{"formula": "In0.375Al0.625As/GaAs0.1875Sb0.8125 on InAs(001)", "xc": "ML-HSE06 + SOC", "remark": "this method failed a lab check", "barrier height for holes going from In0.375Al0.625As to GaAs0.1875Sb0.8125 [eV]": -0.67}
{"formula": "glassy Y0.3Si0.29Mg0.22Ti0.19Ox", "xc": "an ML model of a learned potential", "mass density (ρ) [g/cc]": 3.82}
{"formula": "Pnma GeS(001) on Fm-3m BaF2(110)", "xc": "ML-r2SCAN+rVV10 with HSE06 band edges", "barrier height for holes going from GeS to BaF2 [eV]": 3.92}
{"formula": "WSeS", "sg": "R3m, #160", "xc": "ML-r2SCAN+rVV10", "αV/3 at 300 K [10⁻⁶/K]": 7.0}
{"formula": "MgPbSnSe4Br2", "sg": "P3m1, #156", "xc": "ML-DFT-HSE06", "predicted E_gap [eV]": 0.72}
{"formula": "glassy Al0.53Si0.35Ti0.12Ox", "xc": "ML-r2SCAN with HSE06's shift", "remark": "a learned potential made the glass; this method failed a lab check", "predicted Eg (Tauc) [eV]": 4.42}
{"formula": "TiCoIr5Pd4Pt2", "sg": "P-42m, #111", "xc": "ML-DFT-r2SCAN", "plasma frequency ωp [eV]": 4.14}
{"formula": "Ag2GaInSe4", "sg": "I-4, #82", "xc": "ML-r2SCAN and r2SCAN+rVV10", "low-frequency dielectric constant": 10.9}
{"formula": "Y2TiO3(O2)2", "sg": "Pnma", "case": "neutral O vacancy, O-rich", "xc": "ML-DFT-r2SCAN", "E_f [eV]": 0.20}
{"formula": "V8CrGa31As8P16", "sg": "P1, #1", "xc": "ML-r2SCAN+rVV10", "incompressibility [GPa]": 90}
{"formula": "Rb2Te", "sg": "Fm-3m, #225", "xc": "ML-DFT-r2SCAN", "ε_elec from r2SCAN": 3.21}
{"formula": "SrF2(110) (Fm-3m) grown on AgYTe2(001) (P-421m)", "xc": "ML-r2SCAN+rVV10", "remark": "this method failed a lab check", "work of separation [J m⁻²]": 0.61}